All results below come from a machine-learned surrogate that estimates what the named method would give; none is a calculation or measurement. Some random noise has been added.

The binding energy obtained with estimated HSE06 for the W interstitial adjacent to Fe at an interstitial site in zinc-blende InP (remark: all defects neutral) is about 2.3 eV.
Note on the 1NN complex of substitutional Cl on the As site with an extra Ta atom between lattice sites in BAs (F-43m): pair stabilization energy (energy saved by combining two neutral defects into a neutral complex) with estimated HSE06 is 2.3 eV.
The estimated HSE06 prediction for the binding energy of an extra C atom between lattice sites next to the C-on-O substitution in MgO (Fm-3m) (remark: all defects neutral) is 5.04 eV.
Based on estimated HSE06, the binding energy (cost of moving the two defects far apart, all species neutral) for a single Te atom replacing O with As substituting for Si as its nearest neighbour in orthorhombic Si2N2O is estimated at about 0.79 eV.
The estimated HSE06 prediction for the binding energy (cost of moving the two defects far apart, all species neutral) of the first-neighbour pair formed by the Mo_Zn substitutional defect and one As atom in place of a host S atom in ZnS (F-43m) is 4.1 eV.
According to estimated HSE06, the defect-defect binding energy for the 1NN complex of the H-on-S substitution with one O atom in place of a host S atom in zinc-blende ZnS (remark: all defects neutral) equals 0.6 eV.
The value we adopt for the estimated HSE06 neutral binding energy (referenced to the two isolated neutral defects, positive if pairing is favoured) of the Ti interstitial and one H atom in place of a host O atom side by side in InGaZnO4 (P2/m) is 0.82 eV.
The estimated HSE06 number for the pair stabilization energy (energy saved by combining two neutral defects into a neutral complex) of one Zn atom in an interstitial position directly beside a vacancy left by a missing W atom in bulk 2H-WS2 is about 3.21 eV.
